Compound, Space group, System, Functional, Remark, Result
rhombohedral Y8Ge3AsTe3, R-3m, -, ML-r2SCAN+rVV10, -, plasma frequency 2.2 eV
amorphous Ge79Al21 oxide, -, -, ML-r2SCAN meta-GGA, a learned potential made the glass, per-atom formation energy -2.3 eV/atom
Ag (001) on top of IrO2 (101), -, -, ML-r2SCAN+rVV10, this method failed a lab check, interfacial work of separation 1.6 J/m2
hexagonal titanium (Ti), P6/mmm, dilute-limit Ru incorporation, ML-r2SCAN meta-GGA, -, heat of solution with respect to the pure elemental solute -0.4 eV
film of Hf4CuSi4 on O-terminated diamond (001), -, -, ML-r2SCAN meta-GGA, -, specific interface energy γi -4.0 J/m2
tetragonal ordered Mg0.5Zn0.5Te, P-4m2, -, ML-r2SCAN+rVV10, -, average electron effective mass 0.17 m_0
monoclinic CuWSi2, P2_1, -, ML-r2SCAN meta-GGA, -, K0 205 GPa
"largely disordered La3Ir/amorphous Al2O3 interface, interfacial oxygen 2 nm⁻²", -, -, ML-r2SCAN meta-GGA, a learned potential made the glass; this method failed a lab check, effective work function 3.1 eV
AlSb0.75P0.25/Ge interface on a (110) InP substrate, -, -, ML-HSE06 + SOC, this method failed a lab check, valence band offset (AlP0.25Sb0.75 relative to Ge) -0.5 eV
monoclinic VTiMnSe4, Cm, "Mn diffusion via vacancies, ion charge: 1, path: the easiest", ML-r2SCAN on a learned potential's paths, -, E_mig 0.9 eV
BaLiMgMn2F9, Cmmm, -, ML-r2SCAN+U, -, K0 75 GPa
1L phosphorene/ZrSiS interface, -, -, ML-r2SCAN+rVV10, -, unrelaxed work of separation W_sep 0.3 J/m2
NdSrCuS3, Pnma, -, ML-r2SCAN meta-GGA, -, K0 63 GPa
tetragonal HgCuAgGeS4, I-4, -, ML-r2SCAN+rVV10, -, average linear thermal expansivity at room temperature 8 10⁻⁶/K
trigonal Ga4Si, P-3m1, -, ML-r2SCAN meta-GGA, -, predicted energy band gap 0.0 eV
crystalline Sc3Lu/amorphous HfSiO4 interface, -, -, ML-r2SCAN meta-GGA, a learned potential made the glass, unrelaxed work of separation 3.9 J/m2
monoclinic C3H10BF4N, P2_1/m, -, ML-r2SCAN+rVV10, without LO-TO splitting, highest optical phonon frequency at Γ 3360 cm^-1
orthorhombic AlGaHf, Cmmm, (110)-oriented surface, ML-RPBE, -, E_ads of CH3 (RPBE) 0.5 eV
monoclinic MoNb2Ta3, P2_1/m, (001)-oriented surface, ML-r2SCAN meta-GGA, -, surface energy γ 2.6 J/m2
Mg5Co3O11, Fm-3m, -, ML-r2SCAN meta-GGA, -, "κL (avg., isotopically pure, 300 K, r2SCAN-BTE) 18 W/(m·K)"
amorphous In21.9Al12.9Zr4.3O60.9, -, -, ML-r2SCAN with HSE06's shift, a learned potential made the glass; this method failed a lab check, predicted Tauc band gap 3.2 eV
rhombohedral SnAlPd4Mg2, R-3m, -, ML-r2SCAN meta-GGA, -, predicted energy band gap 0.0 eV
tetragonal SnCs3P2ClO8, I-4m2, (001)-oriented surface, ML-GGA-PBEsol, -, surface energy γ 0.2 J/m2
amorphous Hf0.6La0.4O1.8 deposited on 4H-SiC, -, -, ML-r2SCAN with hybrid band edges, a learned potential made the glass; this method failed a lab check, ΔEc (Hf0.6La0.4O1.8 relative to 4H-SiC) 0.6 eV
1L WSe2/NiTe2 interface, -, -, ML-r2SCAN+rVV10 with HSE06 band edges, this method failed a lab check, n-type barrier height 1.1 eV
InVO3, Cm, -, ML-r2SCAN meta-GGA, -, predicted energy band gap 0.6 eV
CuBSe2, I-42d, "Zn on Cu's site, in the growth that favours it most", ML-r2SCAN with HSE06 band edges, further charges may be stable, defect formation energy with EF halfway between the VBM and CBM 1.7 eV
film of Ti3Ga on diamond (110), -, -, ML-r2SCAN with HSE06 band edges, this method failed a lab check, n-type barrier height 4.3 eV
"amorphous Si–La–O–N (28.4 at.% Si, 8 at.% La, 53.5 at.% O and 10.2 at.% N)", -, -, an ML model of a learned potential, -, ρ 3.4 g/cm3
"amorphous La–Si–Sc–Y–O–N (24.1 at.% La, 11.5 at.% Si, 2.4 at.% Sc, 1.6 at.% Y, 51.4 at.% O and 9.1 at.% N)", -, -, ML-r2SCAN meta-GGA, a learned potential made the glass, per-atom formation energy -3.2 eV/atom
Co host with F solute at T = 600 K, -, -, ML-r2SCAN meta-GGA, -, ΔG_seg (bulk → GB) -1.3 eV
orthorhombic IrNiS4, Cmmm, -, ML-r2SCANh, -, enthalpy of formation -0.4 eV/atom